Calculated results with some random noise added

Ga-site Sc neighboring Ga-site Li (ScGa–LiGa) in wurtzite GaN was studied in approximate hybrid DFT (HSE06), where its binding energy (positive if they attract) (Li_Ga(-2) + Sc_Ga(0) → Li_Ga–Sc_Ga(-2)) equals 0.14 eV.

Within approximate hybrid DFT (HSE06), Si-site Ga (GaSi) in quartz (SiO2) in P3_221 is found to have a transition level above valence band (+1/0) of 0.55 eV.

Within approximate hybrid DFT (HSE06), Al-site Zn neighboring Al-site Mg (ZnAl–MgAl) in α-Al2O3 in R-3c is found to have a binding energy (positive if they attract) (Mg_Al(0) + Zn_Al(0) → Mg_Al–Zn_Al(0)) of 0.04 eV.